Machine-learning estimates.

Crystal & Method & Remark & Work of separation W_sep [J/m^2] \\
\hline
stack of two PdS2 monolayers & ML-r2SCAN+rVV10 & this method failed a lab check & 0.40 \\